# Values estimated by a neural network

Q: What does ML-HSE06 give for CsNaCeTe3 (P21/m, no. 11)?
A: The estimated band-gap energy (incl. SOC) is 1.14 eV.